Compound & Symmetry & Functional & K [GPa] \\
\hline
HfPb₁₂In₃ & P4/mmm, #123 & ML-r²SCAN & 46 \\
La₂NbPt₂ & C2/m, #12 & ML-r²SCAN & 91 \\
Y₂MgCo₂ & Cmmm, #65 & ML-r²SCAN & 58 \\
In₂SnMgS₆ & Fdd2, #43 & ML-r2SCAN+rVV10 & 40 \\